Estimated by a model fitted to DFT

Task: estimate the ML-predicted r2SCAN+rVV10 result for rhombohedral RbHoSe2(10-14) on tetragonal CuGaS2(110).
Answer: work of separation 0.48 J/m²

Task: estimate the ML-predicted r2SCAN+rVV10 result for hexagonal Ta2AlC(0001) on hexagonal Tc(10-11).
Answer: work of separation 6.2 J/m²

Task: estimate the ML-predicted r2SCAN+rVV10 result for Cmcm CaAg(010) on Pm-3m LaPd3(111).
Answer: work of separation 1.83 J/m²

Q: What does ML-predicted r2SCAN+rVV10 give for hexagonal Ho(10-10) on orthorhombic Pt3Ge2(100)?
A: The work of separation is 4.18 J/m².

Q: What does ML-predicted r2SCAN+rVV10 give for cubic ScAuSn(110) on tetragonal CuAlSe2(110)?
A: The work of separation is 1.11 J/m².

Q: What does ML-predicted r2SCAN+rVV10 give for hexagonal V2AlC(0001) on tetragonal GeO2(100) (remark: this method failed a lab check: work of separation)?
A: The work of separation is 4.18 J/m².

Q: What does ML-predicted r2SCAN+rVV10 give for orthorhombic Ni2Ge(100) on fcc Cu(100)?
A: The work of separation is 2.82 J/m².

Q: What does ML-predicted r2SCAN+rVV10 give for I4/mmm NbPd3(101) on F-43m CuI(110) (remark: this method failed a lab check: work of separation)?
A: The work of separation is 1.83 J/m².